{"compound": "NaSb5O12", "space_group": "R-3m", "system": "O vacancy", "method": "ML-DFT-HSE06", "remark": "further charges may be stable", "E(0/1-) - E_VBM [eV]": 3.41}
{"compound": "BaTiO₃", "space_group": "#221", "system": "Ba-on-Ti antisite", "method": "ML-r2SCAN with HSE06 band edges", "remark": "further charges may be stable", "E(0/1-) - E_VBM [eV]": 0.92}
{"compound": "HgGa₄Sb₄Te", "space_group": "#160", "system": "Te-site vacancy", "method": "ML-DFT-HSE06", "remark": "further charges may be stable", "E(0/1-) - E_VBM [eV]": 0.37}
{"compound": "TmMoO4F", "space_group": "C2/m", "system": "interstitial H", "method": "ML-r2SCAN with HSE06 band edges", "remark": "further charges may be stable; 4f levels left out", "E(0/1-) - E_VBM [eV]": 4.97}